formula & symmetry & system & method & remark & result \\
\hline
NaCuS & P63/mmc & - & ML-HSE06 hybrid DFT & - & optical dielectric constant 5.40 \\
1L-BiOI contacted by NbS$_2$ & - & - & ML-r2SCAN+rVV10 & - & work of adhesion W$_{adh}$ for rigid separation 0.25 J/m2 \\
AgHg$_2$InS$_4$ & Pmn2$_1$, No. 31 & diffusion of interstitial Hg, ion charge: 1, path: the easiest & ML-r2SCAN on a learned potential's paths & - & diffusion barrier 0.37 eV \\
Sr$_2$SnC$_3$ & Fmmm, No. 69 & - & ML-DFT (PBEsol) & - & room-temperature resistivity 27.5 μΩ-cm \\
scandium chloride & R$\bar{3}$, No. 148 & diffusion of interstitial Sc, ion charge: 1, path: the easiest & ML-r2SCAN+rVV10 on a learned potential's paths & - & diffusion barrier 1.80 eV \\
Ni4As3Te5 & R3 & - & ML-r2SCAN meta-GGA & - & room-temperature resistivity 34.5 μΩ-cm \\
AlZnPd$_2$Au$_6$(001) surface & I4/mmm, No. 139 & - & ML-r2SCAN meta-GGA & - & E$_{vac}$ − E$_F$ 4.78 eV \\
Sr$_3$Ag$_4$Si$_4$(112) surface & Immm, No. 71 & - & ML-r2SCAN meta-GGA & - & DFT-r2SCAN adsorption energy of atomic hydrogen -0.51 eV \\
1L-SnS$_2$ contacted by graphite & - & - & ML-r2SCAN+rVV10 & - & work of adhesion W$_{adh}$ for rigid separation 0.28 J/m2 \\
melt-quenched amorphous In$_{0.61}$Se$_{0.23}$S$_{0.16}$ & - & - & ML-r2SCAN+rVV10 & a learned potential made the glass & Young modulus 38.4 GPa \\
Rb3Al4Zn6As9 & R-3m & - & ML-r2SCAN+rVV10 & - & valence-band hole effective mass 0.51 mₑ \\
K2Ni2Si2O7 & P63/mcm & neutral O vacancy, O-rich & ML-r2SCAN meta-GGA & - & ΔE$_f$ 5.85 eV \\